Source of all values: a machine-learned model estimating the named method's output, not calculations or measurements. Some random noise has been added.

Modelling La (111) on Al-terminated Ti3AlC2 (0001) with F at a coverage of 1.44 ML between them (remark: not checked against measurements) with surrogate r2SCAN meta-GGA, one finds that the relaxed adhesion energy (work per area to split the interface, minimized over which surface keeps the impurity) is 0.4 J/m2.
Surrogate r2SCAN meta-GGA segregation energy (final minus initial energy as the dopant leaves the semiconductor interior for the best interface site) for an interstitial Cr atom at the buried interface of EuSi2-covered Si (100) (remark: an idealized interface): about -3.1 eV.
Entry for the Re (0001)-on-tetragonal zirconia-type HfO2 (101) interface carrying 6.7 atoms of C per square nanometre (remark: this method failed a lab check: a work of adhesion's change between two substrates): surrogate r²SCAN+rVV10 interfacial work of separation (both surfaces relaxed, impurity retained by the one that binds it more strongly) = 0.9 J/m2.
Going by surrogate HSE06 hybrid DFT, the binding energy (positive if they attract) (between neutral defects) for a substitutional C impurity at the As site complexed with H in an interstitial position in cubic BAs should be about 2.7 eV.
Checked the surrogate HSE06 hybrid DFT association energy (positive = bound) for neutral defects for the Ta<sub>i</sub>-Mn<sub>Cu</sub> associate in cuprite (cuprous oxide) and got 0.8 eV.
The entry for the Sn (100)/Nb2O5 (111) interface after the addition of an amount of H equivalent to 0.20 ML (remark: not checked against measurements) records the surrogate r2SCAN meta-GGA relaxed adhesion energy (work per area to split the interface, minimized over which surface keeps the impurity) as 0.13 J/m2.
The surrogate HSE06 hybrid DFT prediction for the complex binding energy (positive means attraction) for neutral pair from neutral constituents of the Al-Cd pair (Al(Ge)–Cd(Si)) in zincblende SiGe (ordered alloy) is about 0.33 eV.
Surrogate r2SCAN meta-GGA | a single Na interstitial sitting between the a-Tm0.9Zn0.1O1.45 film and the Ge (100) surface (remark: an idealized interface; a learned potential made the glass) | interface segregation energy | -2.5 eV
The interfacial segregation energy for Sc at an interstitial site where MoSi2 (MoSi2 type) meets Ge (100) (remark: an idealized interface), according to surrogate r2SCAN meta-GGA, is -2.5 eV.
Using surrogate r2SCAN meta-GGA, we find that the solute segregation energy (energy with the dopant at its preferred interface site less that with it in the semiconductor) for Hf at an interstitial site at the interface of Si (100) with an overlayer of a-Zr0.9Al0.1O1.95 (remark: an idealized interface; a learned potential made the glass) is about -2.2 eV.
Surrogate r²SCAN+rVV10 puts the relaxed work of separation (cost per unit area of detaching the film, with the impurity on the more favourable face) for rock salt-type TaN (110) coated with TiN (001), with 0.62 ML of Cr at the boundary (remark: this method has passed no lab check, and failed one on pairs that react) at 3.30 J/m2.
The entry for the 1NN complex of the H-on-S substitution with the H_S substitutional defect in single-layer WS2 (remark: all defects neutral) records the surrogate HSE06 hybrid DFT pairwise binding energy as about 0.29 eV.
